Machine-learning estimates, not calculations

ML-estimated r²SCAN+rVV10 predicts that the CoSn(10-10) [P6/mmm]/4H SiC(11-20) interface (remark: this method failed a lab check: work of separation) has an ideal work of separation (W_sep) of 2.69 J m-2.
ML-estimated r²SCAN+rVV10 gives the Hf2Si(211) [I4/mcm]/MgAu(111) [Pm-3m] interface an ideal work of separation (W_sep) of 2.64 J m-2.
ML-estimated r²SCAN+rVV10 gives the Ni2Si(001) [Pnma]/Pb(111) [Fm-3m] interface an ideal work of separation (W_sep) of 2.08 J m-2.
ML-estimated r²SCAN+rVV10 predicts that I-42m Cu2ZnSiTe4(110) on Pm-3m CsAu(110) has an ideal work of separation (W_sep) of 0.67 J m-2.
ML-estimated r²SCAN+rVV10 predicts that the AlB2(0001) [P6/mmm]/NaInS2(10-14) [R-3m] interface (remark: this method failed a lab check: work of separation) has an ideal work of separation (W_sep) of 0.72 J m-2.
ML-estimated r²SCAN+rVV10 predicts that P42/nmc HfO2(100) on P-3m1 BaMg2P2(10-11) has an ideal work of separation (W_sep) of 0.96 J m-2.
ML-estimated r²SCAN+rVV10 predicts that Pnnm FeP2(001) on R-3m CaCN2(11-20) has an ideal work of separation (W_sep) of 0.96 J m-2.
ML-estimated r²SCAN+rVV10 gives the Cd(0001) [P63/mmc]/Sc3InN(100) [Pm-3m] interface an ideal work of separation (W_sep) of 1.65 J m-2.
ML-estimated r²SCAN+rVV10 gives Im-3m Na(110) on F-43m LiZnP(110) (remark: this method failed a lab check: work of separation) an ideal work of separation (W_sep) of 0.72 J m-2.
ML-estimated r²SCAN+rVV10 gives P4/mmm BaNb7O9(001) on P63/mmc LaSeF(10-14) (remark: this method failed a lab check: work of separation) an ideal work of separation (W_sep) of 1.04 J m-2.
ML-estimated r²SCAN+rVV10 gives the TbHg(100) [Pm-3m]/TiRu(110) [Pm-3m] interface an ideal work of separation (W_sep) of 3.27 J m-2.
ML-estimated r²SCAN+rVV10 gives the NbN(10-10) [P-6m2]/CaTe(100) [Fm-3m] interface (remark: this method failed a lab check: work of separation) an ideal work of separation (W_sep) of 0.51 J m-2.
ML-estimated r²SCAN+rVV10 gives the Ta2Se3(10-1) [P21/m]/ZnSiO3(110) [C2/c] interface (remark: this method failed a lab check: work of separation) an ideal work of separation (W_sep) of 0.65 J m-2.
ML-estimated r²SCAN+rVV10 predicts that the Re(0001) [P63/mmc]/MoSi2(101) [I4/mmm] interface has an ideal work of separation (W_sep) of 4.59 J m-2.
ML-estimated r²SCAN+rVV10 predicts that the Hf2Ge(112) [I4/mcm]/Cu3Sn(100) [Pmmn] interface has an ideal work of separation (W_sep) of 2.92 J m-2.
ML-estimated r²SCAN+rVV10 gives the ScS(100) [Fm-3m]/Ca2Al2O5(110) [Ima2] interface (remark: this method failed a lab check: work of separation) an ideal work of separation (W_sep) of 0.9 J m-2.
ML-estimated r²SCAN+rVV10 gives the Zr3AlN(021) [Cmcm]/BaS3(001) [P-421m] interface (remark: this method failed a lab check: work of separation) an ideal work of separation (W_sep) of 3.36 J m-2.
ML-estimated r²SCAN+rVV10 gives P41212 SiO2(001) on I-42d CuBS2(101) an ideal work of separation (W_sep) of 1.42 J m-2.
ML-estimated r²SCAN+rVV10 predicts that the ZrB12(110) [Fm-3m]/CdSe(110) [F-43m] interface (remark: this method failed a lab check: work of separation) has an ideal work of separation (W_sep) of 1.39 J m-2.
ML-estimated r²SCAN+rVV10 predicts that the Na(110) [Im-3m]/MoTe2(0001) [P63/mmc] interface (remark: this method failed a lab check: work of separation) has an ideal work of separation (W_sep) of 0.58 J m-2.
ML-estimated r²SCAN+rVV10 gives the As(0001) [R-3m]/TaGe2(0001) [P6222] interface an ideal work of separation (W_sep) of 1.15 J m-2.
ML-estimated r²SCAN+rVV10 predicts that P-62m Pd2Ge(10-10) on P-6m2 WN(0001) has an ideal work of separation (W_sep) of 4.38 J m-2.
ML-estimated r²SCAN+rVV10 gives the TaNi2(110) [I4/mmm]/Sc2C(0001) [P-3m1] interface an ideal work of separation (W_sep) of 3.49 J m-2.
ML-estimated r²SCAN+rVV10 predicts that the W(100) [Pm-3n]/Ca3BiN(110) [Pm-3m] interface (remark: this method failed a lab check: work of separation) has an ideal work of separation (W_sep) of 2.17 J m-2.